Surrogate-model predictions

cubic TiRu(111) deposited on tetragonal Ba4As2O(110) was studied in ML-estimated r2SCAN+rVV10 (remark: this method failed a lab check: work of separation), where its W_sep equals 1.4 J m-2.

Within ML-estimated r2SCAN+rVV10, cubic Mo3Ge(100) deposited on cubic ErSb(100) is found to have a W_sep of 2.2 J m-2.

I4/mmm MoSi2(001) on P212121 GeF2(011) was studied in ML-estimated r2SCAN+rVV10 (remark: this method failed a lab check: work of separation), where its W_sep equals 1 J m-2.

Pm-3m YZn(110) on Cmcm Nb2B3(010) was studied in ML-estimated r2SCAN+rVV10, where its W_sep equals 3.1 J m-2.

Sn(100) on Zr-ended SrZrO3(101) (orthorhombic perovskite structure) was studied in ML-estimated r2SCAN+rVV10 (remark: this method failed a lab check: a work of adhesion's change between two substrates), where its W_sep equals 0.7 J m-2.

Within ML-estimated r2SCAN+rVV10, hexagonal Re(10-10) deposited on trigonal Ta2C(01-11) is found to have a W_sep of 5.4 J m-2.

P6/mmm YGa2(0001) on P213 CoSi(111) was studied in ML-estimated r2SCAN+rVV10, where its W_sep equals 3.3 J m-2.

Within ML-estimated r2SCAN+rVV10, orthorhombic CaAg(010) deposited on tetragonal NbP(103) is found to have a W_sep of 1.7 J m-2.

Within ML-estimated r2SCAN+rVV10, kagome CoSn(10-10) deposited on hexagonal GaN(10-10) (remark: this method failed a lab check: work of separation) is found to have a W_sep of 1.9 J m-2.

fcc Ni(111) deposited on tetragonal SnF4(001) was studied in ML-estimated r2SCAN+rVV10 (remark: this method failed a lab check: work of separation), where its W_sep equals 0.5 J m-2.

Within ML-estimated r2SCAN+rVV10, B2 VTc(100) deposited on tetragonal NbAs(001) is found to have a W_sep of 4.8 J m-2.

Within ML-estimated r2SCAN+rVV10, hexagonal TaSi2(10-10) deposited on α-Ti3AlC2(0001) is found to have a W_sep of 4.1 J m-2.

Cm AlGa3N4(010) [wurtzite (11-20)] on I41/a SrMoO4(001) was studied in ML-estimated r2SCAN+rVV10, where its W_sep equals 1.5 J m-2.

tetragonal PdHg(101) deposited on γ-Li3PO4(100) was studied in ML-estimated r2SCAN+rVV10 (remark: this method failed a lab check: work of separation), where its W_sep equals 0.5 J m-2.

Pm-3m SrMg(111) on Pnma Nb2C(100) was studied in ML-estimated r2SCAN+rVV10, where its W_sep equals 2.9 J m-2.

Within ML-estimated r2SCAN+rVV10, tetragonal Nb5Se4(100) deposited on fcc Ag(111) is found to have a W_sep of 0.7 J m-2.

cubic HoTe(100) deposited on cubic PbSe(110) was studied in ML-estimated r2SCAN+rVV10 (remark: this method failed a lab check: work of separation), where its W_sep equals 0.8 J m-2.

Within ML-estimated r2SCAN+rVV10, B2 PrMg(100) deposited on tetragonal FeNi(100) is found to have a W_sep of 3.2 J m-2.

Within ML-estimated r2SCAN+rVV10, P63/mmc PtSn(10-10) on Cmcm YGe(010) is found to have a W_sep of 2.1 J m-2.

Na(110) on K-terminated KMgF3(001) was studied in ML-estimated r2SCAN+rVV10 (remark: this method failed a lab check: a work of adhesion's change between two substrates), where its W_sep equals 0.2 J m-2.

Within ML-estimated r2SCAN+rVV10, rhombohedral RbErS2(0001) deposited on monoclinic PbTi3O7(001) is found to have a W_sep of 0.7 J m-2.

hexagonal SrPd5(0001) deposited on kagome CoSn(0001) was studied in ML-estimated r2SCAN+rVV10, where its W_sep equals 3.8 J m-2.

Within ML-estimated r2SCAN+rVV10, Pm-3m Ti3AlC(110) on Pbcn Mo2C(010) is found to have a W_sep of 4.9 J m-2.

Within ML-estimated r2SCAN+rVV10, cubic Cu3VS4(110) deposited on perovskite NdRhO3(100) is found to have a W_sep of 1.4 J m-2.

Pb(001) on TaN(10−11) (ε-TaN structure) was studied in ML-estimated r2SCAN+rVV10 (remark: this method has passed no lab check, and failed one on pairs that react), where its W_sep equals 1.4 J m-2.

CuPd(110) on RuB2(110) was studied in ML-estimated r2SCAN+rVV10 (remark: this method has passed no lab check, and failed one on pairs that react), where its W_sep equals 3.7 J m-2.

Within ML-estimated r2SCAN+rVV10, orthorhombic Cu3Sn(021) deposited on hexagonal BeO(10-10) (remark: this method failed a lab check: work of separation) is found to have a W_sep of 1 J m-2.

Within ML-estimated r2SCAN+rVV10, I41/amd Zr9S2(001) on Cmc21 WP2(010) is found to have a W_sep of 4.1 J m-2.

Within ML-estimated r2SCAN+rVV10, D022 NbGa3(001) deposited on fcc Ni(111) is found to have a W_sep of 3.9 J m-2.

cubic Si(110) deposited on tetragonal Ga2Te5(101) was studied in ML-estimated r2SCAN+rVV10, where its W_sep equals 1.5 J m-2.

Within ML-estimated r2SCAN+rVV10, P63/mmc AuSn(0001) on Fm-3m Cs2TeCl6(111) (remark: this method failed a lab check: work of separation) is found to have a W_sep of 0.3 J m-2.

Within ML-estimated r2SCAN+rVV10, P21/m TaSe3(001) on Fm-3m LiI(110) (remark: this method failed a lab check: work of separation) is found to have a W_sep of 0.2 J m-2.